Q: What does ML-r²SCAN give for Mg₂Al₄Cr₃Ru₄ in R3m?
A: The estimated band gap Eg is 0.00 eV.

Task: estimate the ML-r²SCAN result for La2PtPb6 in Fm-3m.
Answer: estimated band gap Eg 0.00 eV